Estimates, from a fitted model

# ML-estimated static dielectric constant; ML-estimated band-gap energy [eV]; ML-estimated Debye temperature [K]
Ba4NdTl3O10: 21.0 2.29 270
P21/c CdCoSi2O6: 8.2 3.75 510
NdCaGdO4: 22.5 5.22 400
Pmc21 Cs0.98Rb0.02NdNb2O7: 57 3.69 370
LaSb0.05Ta0.95O4: 37.3 4.30 390
TbZrTaO6: 26.6 4.30 460
Sr2CaGe2O7: 10.4 5.23 400
Sr2GdNbO6: 31.6 3.98 430